# Properties predicted by machine learning for possibly hypothetical materials (not calculations)

crystal & space group & system & method & remark & result \\
\hline
(Pm,Sc)O_x-inserted amorphous SiO2/HfO2 (inserted cations: 75% Pm, 25% Sc) & - & - & ML-r²SCAN & a learned potential made the glass; this method failed a lab check; the HfO2 is largely crystalline & gate threshold voltage shift -0.469 V \\
Sc5MnPt6 & Immm & (021) surface & ML-LDA & - & surface energy per unit area 1.66 J m-2 \\